Machine-learning estimates, not calculations

With ML-estimated r²SCAN+rVV10, we obtain for a film of Na (110) on MoO3 (100) (molybdite structure) (remark: this method failed a lab check: a work of adhesion's change between two substrates) a work of separation of 2.26 J/m^2.
Calculations on W (100) [Pm-3n] on a PtTe2 (0001) [P-3m1] substrate with ML-estimated r²SCAN+rVV10 yield a work of separation of 2.51 J/m^2.
With ML-estimated r²SCAN+rVV10, we obtain for I41md NbP(101) on P63/mmc Zr3Al3C5(0001) a work of separation of 2.7 J/m^2.
Calculations on TiAl (101) [P4/mmm] on a Ta3B2 (110) [P4/mbm] substrate with ML-estimated r²SCAN+rVV10 yield a work of separation of 4.89 J/m^2.